Estimated by a model fitted to DFT

We ran estimated r²SCAN+rVV10 on the cubic V$_{3}$Ge(110)/thortveitite-type indium disilicate (110) interface (remark: this method failed a lab check: work of separation) and found that its ideal work of separation is 2.96 J m-2.

We ran estimated r²SCAN+rVV10 on the orthorhombic palladium monogermanide (111)/orthorhombic Nb$_{5}$B$_{6}$(010) interface and found that its ideal work of separation is 3.58 J m-2.

We ran estimated r²SCAN+rVV10 on rhombohedral RbLaS2(0001) covered by rhombohedral ZnGeO3(0001) and found that its ideal work of separation is 0.37 J m-2.

When P42/n Hf3Ge(110) on Fd-3m Si(110) is calculated with estimated r²SCAN+rVV10 (remark: this method failed a lab check: work of separation), the ideal work of separation is 3.93 J m-2.

We ran estimated r²SCAN+rVV10 on Pbcn W2C(101) on Pm-3m Ti3InN(111) and found that its ideal work of separation is 4.53 J m-2.

When the bcc tungsten(110)/tetragonal nickel fluoride (110) interface is calculated with estimated r²SCAN+rVV10 (remark: this method failed a lab check: work of separation), the ideal work of separation is 1.01 J m-2.

When I4/m Nb5Se4(110) on Pbam Ti9Se2(010) is calculated with estimated r²SCAN+rVV10, the ideal work of separation is 1.81 J m-2.

When the cubic Sr$_{3}$SnO(110)/hexagonal vanadium diboride (10-12) interface is calculated with estimated r²SCAN+rVV10, the ideal work of separation is 1.65 J m-2.

We ran estimated r²SCAN+rVV10 on P4/mmm TiAl(101) on P42/nmc HfO2(100) (remark: this method failed a lab check: work of separation) and found that its ideal work of separation is 1.76 J m-2.

We ran estimated r²SCAN+rVV10 on I4/mmm SrGa4(112) on Pm-3m NiAl(110) and found that its ideal work of separation is 1.84 J m-2.

When the chalcopyrite CuBS$_{2}$(101)/cubic yttrium oxide (110) interface is calculated with estimated r²SCAN+rVV10, the ideal work of separation is 1.38 J m-2.

We ran estimated r²SCAN+rVV10 on R-3c Zr3O(10-11) on Fm-3m RbBr(100) (remark: this method failed a lab check: work of separation) and found that its ideal work of separation is 0.59 J m-2.

We ran estimated r²SCAN+rVV10 on the cubic niobium-germanium(111)/hexagonal carbon(0001) interface and found that its ideal work of separation is 1 J m-2.

When the tetragonal lead titanate (100)/rhombohedral Bi$_{2}$Te$_{2}$Se(0001) interface is calculated with estimated r²SCAN+rVV10, the ideal work of separation is 0.38 J m-2.

When the L12 HfIr$_{3}$(100)/tetragonal Zr$_{3}$Te(100) interface is calculated with estimated r²SCAN+rVV10, the ideal work of separation is 4.89 J m-2.

We ran estimated r²SCAN+rVV10 on the cubic ZrRu(100)/scheelite-type hafnium germanate (001) interface (remark: this method failed a lab check: work of separation) and found that its ideal work of separation is 3.23 J m-2.

When P63/mmc Sr(10-10) on P4/nmm SnO(001) is calculated with estimated r²SCAN+rVV10 (remark: this method failed a lab check: work of separation), the ideal work of separation is 0.63 J m-2.

We ran estimated r²SCAN+rVV10 on the rhombohedral thallium bismuth sulfide (10-14)/cubic lead sulfide (100) interface and found that its ideal work of separation is 0.87 J m-2.

We ran estimated r²SCAN+rVV10 on the hexagonal LaCu$_{2}$(0001)/cubic niobium-tin(111) interface and found that its ideal work of separation is 3.66 J m-2.

When Pmmn Cu3Sn(001) on I4/mmm Pt2Si(100) is calculated with estimated r²SCAN+rVV10, the ideal work of separation is 2.36 J m-2.

We ran estimated r²SCAN+rVV10 on Fd-3m Fe3O4(100) on Pnma ThS2(100) (remark: this method failed a lab check: work of separation) and found that its ideal work of separation is 1.14 J m-2.

We ran estimated r²SCAN+rVV10 on the cubic BaMoO$_{3}$(100)/orthorhombic LaAsTe(001) interface (remark: this method failed a lab check: work of separation) and found that its ideal work of separation is 1.6 J m-2.

When the α-V$_{2}$C(010)/rhombohedral iron borate (10-11) interface is calculated with estimated r²SCAN+rVV10 (remark: this method failed a lab check: work of separation), the ideal work of separation is 2.99 J m-2.

We ran estimated r²SCAN+rVV10 on the cubic germanium(111)/cubic potassium selenide (111) interface and found that its ideal work of separation is 0.44 J m-2.